a PbTi0.25Ge0.75O3/Sr0.5Pb0.5Hf0.5Ge0.5O3 heterostructure on a (001) NdGaO3 substrate was studied in an ML model of a dielectric-dependent hybrid + spin-orbit coupling (remark: this method failed a lab check), where its electron barrier from the first layer into the second equals 1.4 eV. a Ba0.5Pb0.5Hf0.75Ti0.25O3/LaScO3 heterostructure on a (001) La0.5Y0.5Ga0.75In0.25O3 substrate was studied in an ML model of a dielectric-dependent hybrid + spin-orbit coupling (remark: this method failed a lab check), where its electron barrier from the first layer into the second equals 2.0 eV. K0.5Ag0.5Nb0.5Sb0.5O3/Sr0.5Ca0.5HfO3 on KNbO3(001) was studied in an ML model of a dielectric-dependent hybrid + spin-orbit coupling (remark: this method failed a lab check), where its electron barrier from the first layer into the second equals 2.1 eV. a β-Al1.25Ga0.75O3/β-In0.25Ga1.75O3 heterostructure on a (010) β-Al0.25In0.25Ga1.5O3 substrate was studied in an ML model of a dielectric-dependent hybrid + spin-orbit coupling (remark: this method failed a lab check), where its electron barrier from the first layer into the second equals -1.5 eV. Within an ML model of a dielectric-dependent hybrid + spin-orbit coupling, a β-AlGaO3/β-Ga2O3 heterostructure on a (010) β-Al1.25Ga0.75O3 substrate (remark: this method failed a lab check) is found to have an electron barrier from the first layer into the second of -1.2 eV. a SrGeO3/CaSnO3 heterostructure on a (001) LaAlO3 substrate was studied in an ML model of a dielectric-dependent hybrid + spin-orbit coupling (remark: this method failed a lab check), where its electron barrier from the first layer into the second equals 2.2 eV. a SrZrO3/Ba0.5Pb0.5Sn0.5Ti0.5O3 heterostructure on a (001) CaZrO3 substrate was studied in an ML model of a dielectric-dependent hybrid + spin-orbit coupling (remark: this method failed a lab check), where its electron barrier from the first layer into the second equals -1.1 eV. a β-Al0.75Ga1.25O3/β-In0.25Ga1.75O3 heterostructure on a (010) β-In0.25Ga1.75O3 substrate was studied in an ML model of a dielectric-dependent hybrid + spin-orbit coupling (remark: this method failed a lab check), where its electron barrier from the first layer into the second equals -0.9 eV. a β-Al0.25In0.5Ga1.25O3/β-Al1.25In0.5Ga0.25O3 heterostructure on a (−201) β-AlIn0.25Ga0.75O3 substrate was studied in an ML model of a dielectric-dependent hybrid + spin-orbit coupling (remark: this method failed a lab check), where its electron barrier from the first layer into the second equals 0.7 eV. Within an ML model of a dielectric-dependent hybrid + spin-orbit coupling, an AgSbO3/LaScO3 heterostructure on a (001) SrHf0.25Ti0.75O3 substrate (remark: this method failed a lab check) is found to have an electron barrier from the first layer into the second of 3.9 eV. a Sr0.5Pb0.5HfO3/KNbO3 heterostructure on a (001) PbSnO3 substrate was studied in an ML model of a dielectric-dependent hybrid + spin-orbit coupling (remark: this method failed a lab check), where its electron barrier from the first layer into the second equals -2.1 eV. β-Ga2O3/β-AlGaO3 on β-Ga2O3(010) was studied in an ML model of a dielectric-dependent hybrid + spin-orbit coupling (remark: this method failed a lab check), where its electron barrier from the first layer into the second equals 1.1 eV. Within an ML model of a dielectric-dependent hybrid + spin-orbit coupling, a SrHf0.5Ti0.5O3/YScO3 heterostructure on a (001) SrTiO3 substrate (remark: this method failed a lab check) is found to have an electron barrier from the first layer into the second of 2.3 eV. Within an ML model of a dielectric-dependent hybrid + spin-orbit coupling, a K0.5Ag0.5Ta0.5Nb0.5O3/Na0.5Ag0.5NbO3 heterostructure on a (001) LSAT substrate (remark: this method failed a lab check) is found to have an electron barrier from the first layer into the second of -0.1 eV. a LaScO3/KTaO3 heterostructure on a (001) BiGa0.75In0.25O3 substrate was studied in an ML model of a dielectric-dependent hybrid + spin-orbit coupling (remark: this method failed a lab check), where its electron barrier from the first layer into the second equals -2.6 eV. Within an ML model of a dielectric-dependent hybrid + spin-orbit coupling, an Y0.5Bi0.5ScO3/LaGa0.5Sc0.5O3 heterostructure on a (001) BiScO3 substrate (remark: this method failed a lab check) is found to have an electron barrier from the first layer into the second of 1.4 eV.